According to ML-r²SCAN, SrNiOsGa (R3m) has a luminous transmittance T_lum for a 10 nm thin film of 31.5 %.
According to ML-r2SCAN+rVV10 shifted to the HSE06 gap, C6H6As2Cl4N2 (P-1) has a direct absorption onset at α = 1 μm⁻¹ of 4.07 eV.
At the ML-r²SCAN level, Y2Ni3Cu (P63/mmc) shows a minimum plasma frequency of 2.79 eV.
At the ML-r²SCAN level, HfTa2Cu6Ir3 (I4mm) shows a luminous transmittance T_lum for a 10 nm thin film of 19.0 %.